Estimated by a model fitted to DFT

| formula | method | remark | work of separation [J/m²] |
|---|---|---|---|
| P63/mmc Nb2GaC(0001) on P4/nmm BaHCl(001) | ML-r2SCAN+rVV10 | this method failed a lab check: work of separation | 0.91 |
| P63/mmc Os(0001) grown on R-3m KYS2(10-14) | ML-r2SCAN+rVV10 | this method failed a lab check: work of separation | 1.3 |
| P63/mmc CrSb(10-10) grown on P63/mmc Ta4AlC3(0001) | ML-r2SCAN+rVV10 | - | 3.11 |
| Fm-3m PaAs(100) on P-62m SrAs(10-10) | ML-r2SCAN+rVV10 | this method failed a lab check: work of separation | 1.23 |